At the ML-r2SCAN+rVV10 with HSE06 band edges level, 1L antimonene contacted by HfSiS (remark: this method failed a lab check) shows an electron barrier of 1.22 eV.
At the ML-r2SCAN+rVV10 with HSE06 band edges level, 1L WSi2N4 contacted by ZrN(100) (remark: this method failed a lab check) shows an electron barrier of -0.05 eV.
At the ML-r2SCAN+rVV10 with HSE06 band edges level, 1L InSe contacted by TaN(110) (remark: this method failed a lab check) shows an electron barrier of 0.99 eV.
According to ML-r2SCAN+rVV10 with HSE06 band edges, 1L SnS contacted by Ti(10-11) (remark: this method failed a lab check) has an electron barrier of 0.85 eV.
At the ML-r2SCAN+rVV10 with HSE06 band edges level, monolayer TiS3 on 1T-TaS2 (remark: this method failed a lab check) shows an electron barrier of 0.59 eV.
At the ML-r2SCAN+rVV10 with HSE06 band edges level, 1L HfSe2 contacted by Sn(100) (remark: this method failed a lab check) shows an electron barrier of 0.23 eV.
At the ML-r2SCAN+rVV10 with HSE06 band edges level, 1L arsenene contacted by Mo(110) (remark: this method failed a lab check) shows an electron barrier of 0.83 eV.
At the ML-r2SCAN+rVV10 with HSE06 band edges level, monolayer MoTe2 on Tl(10-10) (remark: this method failed a lab check) shows an electron barrier of 0.37 eV.
According to ML-r2SCAN+rVV10 with HSE06 band edges, 1L arsenene contacted by HfN(100) (remark: this method failed a lab check) has an electron barrier of 0.44 eV.
According to ML-r2SCAN+rVV10 with HSE06 band edges, 1L ZrNCl contacted by ZrTe2 (remark: this method failed a lab check) has an electron barrier of 0.40 eV.
At the ML-r2SCAN+rVV10 with HSE06 band edges level, 1L GaTe contacted by ZrTe2 (remark: this method failed a lab check) shows an electron barrier of 1.38 eV.
According to ML-r2SCAN+rVV10 with HSE06 band edges, monolayer GeSe on Pd(110) (remark: this method failed a lab check) has an electron barrier of 1.00 eV.
At the ML-r2SCAN+rVV10 with HSE06 band edges level, 1L BiOBr contacted by Pt3Sn(111) (remark: this method failed a lab check) shows an electron barrier of 0.09 eV.
At the ML-r2SCAN+rVV10 with HSE06 band edges level, 1L WSSe (S side down) contacted by Sb(01-12) (remark: this method failed a lab check) shows an electron barrier of 0.38 eV.
According to ML-r2SCAN+rVV10 with HSE06 band edges, 1L HfS2 contacted by Au(110) (remark: this method failed a lab check) has an electron barrier of 0.29 eV.
At the ML-r2SCAN+rVV10 with HSE06 band edges level, 1L GaS contacted by Pt(100) (remark: this method failed a lab check) shows an electron barrier of 1.11 eV.
At the ML-r2SCAN+rVV10 with HSE06 band edges level, 1L arsenene contacted by PdBi2 (remark: this method failed a lab check) shows an electron barrier of 0.50 eV.
According to ML-r2SCAN+rVV10 with HSE06 band edges, 1L antimonene contacted by Sn(101) (remark: this method failed a lab check) has an electron barrier of 0.74 eV.
According to ML-r2SCAN+rVV10 with HSE06 band edges, 1L WS2 contacted by RhTe2 (remark: this method failed a lab check) has an electron barrier of 1.12 eV.
According to ML-r2SCAN+rVV10 with HSE06 band edges, monolayer MoSSe (Se side down) on Ir(111) (remark: this method failed a lab check) has an electron barrier of 1.02 eV.
According to ML-r2SCAN+rVV10 with HSE06 band edges, 1L Sb2Te3 contacted by Sb(01-12) (remark: this method failed a lab check) has an electron barrier of -0.15 eV.
According to ML-r2SCAN+rVV10 with HSE06 band edges, monolayer Bi2Se3 on Pd(111) (remark: this method failed a lab check) has an electron barrier of -0.49 eV.
At the ML-r2SCAN+rVV10 with HSE06 band edges level, 1L WSi2N4 contacted by Re(10-10) (remark: this method failed a lab check) shows an electron barrier of 0.76 eV.